{"compound": "amorphous In7Te82Se11", "method": "ML-r2SCAN+rVV10", "remark": "a learned potential made the glass", "mass density ρm [g/cm3]": 5.68}
{"compound": "amorphous Mg42As36Ge18Sr4 oxide", "method": "ML-r2SCAN+rVV10", "remark": "a learned potential made the glass", "mass density ρm [g/cm3]": 4.07}
{"compound": "a-GaInSnZnOx (Ga:In:Sn:Zn = 78:10:8:4)", "method": "ML-r2SCAN+rVV10", "remark": "a learned potential made the glass", "mass density ρm [g/cm3]": 5.60}
{"compound": "Co–Cu metallic glass (68 at.% Co and 32 at.% Cu)", "method": "ML-r2SCAN", "remark": "a learned potential made the glass", "mass density ρm [g/cm3]": 8.89}
{"compound": "amorphous zirconium tellurium oxide (Te/(Zr+Te) = 0.13)", "method": "ML-r2SCAN+rVV10", "remark": "a learned potential made the glass", "mass density ρm [g/cm3]": 5.49}
{"compound": "a-Al–Si–Se–S (9 at.% Al, 19 at.% Si, 10 at.% Se and 62 at.% S)", "method": "ML-r2SCAN+rVV10", "remark": "a learned potential made the glass", "mass density ρm [g/cm3]": 2.25}
{"compound": "a-Si–B–P (56 at.% Si, 27 at.% B and 17 at.% P)", "method": "ML-r2SCAN", "remark": "a learned potential made the glass", "mass density ρm [g/cm3]": 3.84}
{"compound": "amorphous Ge7Se71S22", "method": "ML-r2SCAN+rVV10", "remark": "a learned potential made the glass", "mass density ρm [g/cm3]": 3.73}
{"compound": "Mo–Fe–Al–Nb metallic glass (47 at.% Mo, 34 at.% Fe, 15 at.% Al and 4 at.% Nb)", "method": "ML-r2SCAN", "remark": "a learned potential made the glass", "mass density ρm [g/cm3]": 8.26}
{"compound": "amorphous Hf48Zr28Sc24 oxide", "method": "ML-r2SCAN+rVV10", "remark": "a learned potential made the glass", "mass density ρm [g/cm3]": 7.17}
{"compound": "amorphous Zn37S32Sn31 oxide", "method": "ML-r2SCAN+rVV10", "remark": "a learned potential made the glass", "mass density ρm [g/cm3]": 4.83}
{"compound": "a-Ca0.44Si0.36Al0.2Ox", "method": "ML-r2SCAN+rVV10", "remark": "a learned potential made the glass", "mass density ρm [g/cm3]": 2.82}
{"compound": "Ni–Si–B–P metallic glass (91 at.% Ni, 1 at.% Si, 3 at.% B and 5 at.% P)", "method": "ML-r2SCAN", "remark": "a learned potential made the glass", "mass density ρm [g/cm3]": 8.69}
{"compound": "W–Ni–P metallic glass (41 at.% W, 32 at.% Ni and 27 at.% P)", "method": "ML-r2SCAN", "remark": "a learned potential made the glass", "mass density ρm [g/cm3]": 12.81}
{"compound": "a-SiHfTiOx (Si:Hf:Ti = 44:34:22)", "method": "ML-r2SCAN+rVV10", "remark": "a learned potential made the glass", "mass density ρm [g/cm3]": 4.85}
{"compound": "Ti–Ta–Ni metallic glass (46 at.% Ti, 36 at.% Ta and 18 at.% Ni)", "method": "ML-r2SCAN", "remark": "a learned potential made the glass", "mass density ρm [g/cm3]": 9.90}
{"compound": "a-Ta0.68Zr0.24Mg0.08Ox", "method": "ML-r2SCAN+rVV10", "remark": "a learned potential made the glass", "mass density ρm [g/cm3]": 7.05}
{"compound": "a-Si0.5Y0.39Zr0.11Ox", "method": "ML-r2SCAN+rVV10", "remark": "a learned potential made the glass", "mass density ρm [g/cm3]": 3.91}
{"compound": "amorphous Ti67Mg18Zr15 oxide", "method": "ML-r2SCAN+rVV10", "remark": "a learned potential made the glass", "mass density ρm [g/cm3]": 4.10}
{"compound": "a-Zn0.51In0.21Si0.19Hf0.09Ox", "method": "ML-r2SCAN+rVV10", "remark": "a learned potential made the glass", "mass density ρm [g/cm3]": 5.69}
{"compound": "a-Si0.45Ta0.39Ga0.1Ti0.06Ox", "method": "ML-r2SCAN+rVV10", "remark": "a learned potential made the glass", "mass density ρm [g/cm3]": 4.65}
{"compound": "amorphous Nb63Ca25P12 oxide", "method": "ML-r2SCAN+rVV10", "remark": "a learned potential made the glass", "mass density ρm [g/cm3]": 4.01}
{"compound": "Fe–Si–P metallic glass (74 at.% Fe, 7 at.% Si and 19 at.% P)", "method": "ML-r2SCAN", "remark": "a learned potential made the glass", "mass density ρm [g/cm3]": 6.95}
{"compound": "a-Si0.62Li0.38Ox", "method": "ML-r2SCAN+rVV10", "remark": "a learned potential made the glass", "mass density ρm [g/cm3]": 2.32}
{"compound": "a-GaScInBiOx (Ga:Sc:In:Bi = 33:30:29:8)", "method": "ML-r2SCAN+rVV10", "remark": "a learned potential made the glass", "mass density ρm [g/cm3]": 5.70}
{"compound": "amorphous Si51Al39B10 oxide", "method": "ML-r2SCAN+rVV10", "remark": "a learned potential made the glass", "mass density ρm [g/cm3]": 2.42}
{"compound": "a-Al0.68Ti0.18Hf0.14Ox", "method": "ML-r2SCAN+rVV10", "remark": "a learned potential made the glass", "mass density ρm [g/cm3]": 4.48}
{"compound": "a-Ta0.58Ti0.28Hf0.14Ox", "method": "ML-r2SCAN+rVV10", "remark": "a learned potential made the glass", "mass density ρm [g/cm3]": 7.00}
{"compound": "a-Ta0.7Mg0.21B0.09Ox", "method": "ML-r2SCAN+rVV10", "remark": "a learned potential made the glass", "mass density ρm [g/cm3]": 6.80}
{"compound": "a-Ge–As–Se (45 at.% Ge, 36 at.% As and 19 at.% Se)", "method": "ML-r2SCAN+rVV10", "remark": "a learned potential made the glass", "mass density ρm [g/cm3]": 4.95}
{"compound": "Fe–Co–Ta–B metallic glass (76 at.% Fe, 8 at.% Co, 7 at.% Ta and 9 at.% B)", "method": "ML-r2SCAN", "remark": "a learned potential made the glass", "mass density ρm [g/cm3]": 8.63}
{"compound": "amorphous Sn46Ga44In10 oxide", "method": "ML-r2SCAN+rVV10", "remark": "a learned potential made the glass", "mass density ρm [g/cm3]": 6.16}